Estimates, from a fitted model

ML-estimated energy gap [eV]:
Y0.6Pr0.4ZnPO is 1.9
BaS0.2Se1.8 is 1.8
Ce2Os2S7 [Fd-3m] is 0.55
SiGe0.08C0.92 is 2.7
Ba0.98Sr0.02TiO3 [R3m] is 3.3
CuIn0.79Al0.21Se2 is 1.2
Cu2LaGaS4 is 2.4
Cs2ZnSe2 is 3.5
Eu2Mo2Ru2S3O16 is 1.8
Al0.05Ga0.95As is 1.5
Dy2Se3 is 1.8
MgSe0.7S0.3 is 4.6
CaTaCoO5 is 2.3
Cu1.92Ag0.08PbS2 is 1.1
GaSe0.5P0.5 is 2.0
ZrCuSeO is 1.6